Formula & Space group & Functional & Result \\
\hline
Nb$_2$CS$_2$ contact to ML SnSe & - & ML-r2SCAN+rVV10 & rigid work of separation 0.43 J/m2 \\
HfSnTe4 & Cmc21 & ML-HSEsol & formation energy per atom -0.58 eV atom⁻¹ \\